Properties predicted by machine learning for real and hypothetical materials (not first-principles results)

ML-r²SCAN gives Ca5InGe5(0001) surface (P-6m2) an adsorption energy of F by r2SCAN of -2.78 eV.

ML-r2SCAN with HSE06 band edges predicts that a film of YH2 on 3C-SiC (100) (remark: this method failed a lab check) has an electron barrier of 0.43 eV.

ML-r2SCAN with HSE06 band edges gives a film of Ni3Ge on β-Ga2O3 (-201) (remark: this method failed a lab check) an electron barrier of 0.65 eV.

ML-RPBE predicts that the (010) face of iron thioaluminate (FeAl2S4) (Pccm) has an adsorption energy of H by RPBE of 0.51 eV.

ML-r2SCAN+rVV10 predicts that Tl2YP2S7(01-18) surface (R-3m) (from the bulk band edges) has an ionization energy of 5.99 eV.

ML-r2SCAN on a learned potential's paths predicts that Ta_{i} diffusion in YBi2TaO7 (P1) (ion charge: 1, path: the easiest) has a migration barrier of 1.70 eV.

ML-r2SCAN+U predicts that Sr4ZrV3O12 (C2) has an estimated band gap of 0.58 eV.

ML-r²SCAN predicts that U2P2O11 (P21/c) has a mean electron effective mass of 40 m_e.

ML-r2SCAN+rVV10 gives the neutral point defect V_{Br} in Tl4HgBr6 (I-42m) (Br-rich) a formation energy of 2.05 eV.

ML-r²SCAN predicts that AgIrTeO6 (P-31c) (remark: without LO-TO splitting) has a highest zone-center phonon frequency of 646 cm-1.

ML-r2SCAN+D4 predicts that cerium ditelluride (CeTe2) (C2/m) has a bulk modulus of 32.9 GPa.

ML-r2SCAN+rVV10 with HSE06 band edges gives cubic TlCl (110) on a monoclinic As2Se3 (010) substrate a valence offset (film less substrate) of -0.33 eV.

ML-DD-r2SCANH with spin-orbit coupling gives NaLiHfBr6 (P-31c) an estimated band gap of 5.68 eV.

ML-HSE06 + SOC gives the interface of InGaAs (In content 93.75%) with Al0.8125Ga0.1875As0.0625Sb0.9375, coherently strained to (110)-oriented GaSb (remark: this method failed a lab check) an electron barrier from the first layer into the second of 1.46 eV.

ML-r2SCAN and r2SCAN+rVV10 predicts that Mg3CdSe4 (P-43m) has a static dielectric constant of 7.2.

ML-r²SCAN gives a pair of In_Ca and Ca_In antisite defects in CaInN (P4/nmm) (charge: 0) an energy to exchange two nearby atoms of 2.50 eV.

ML-HSE06 + SOC gives the interface of ZnSTe (Te content 25%) with In0.75Ga0.25As0.1875P0.8125, coherently strained to (001)-oriented GaAs (remark: this method failed a lab check) a hole barrier from the first layer into the second of -0.38 eV.

ML-r2SCAN+rVV10 with HSE06 band edges predicts that Nb (110) in contact with HfGeO4 (001) (scheelite type) has an electron barrier of 1.83 eV.

ML-HSE06 predicts that the point defect In_{Ga} in GaAlP2 (P-4m2) (remark: further charges may be stable) has a transition level above valence band (0/-1) of 2.64 eV.

ML-HSE06 with spin-orbit coupling where it matters, averaged at 300 K, over all directions gives germanium(II) sulfide (GeS) (Fm-3m) a mean hole mass in HSE06 of 0.123 mₑ.

ML-DD-RSH-CAM gives the point defect V_{O} in zinc zirconate (ZnZrO3) (Pnma) (remark: further charges may be stable) a transition level above valence band (+1/0) of 4.50 eV.

ML-r2SCAN with HSE06 band edges gives the point defect Ti_{Rb} in Rb4TiO4 (P-1) (in the growth that favours it most) (remark: further charges may be stable) a formation energy with Fermi level in mid gap of 0.95 eV.

an ML model of the study of adsorption in HSE06 (starting from r2SCAN's structures) gives the (0001) surface of Pd8Ti27N24 (R32) an adsorption energy of OH by HSE06 of 0.92 eV.

ML-r2SCAN+rVV10 gives HgIn2Se2S2 (P2/c) (at 300 K) an isotopically pure lattice thermal conductivity of 1.19 W/(m K).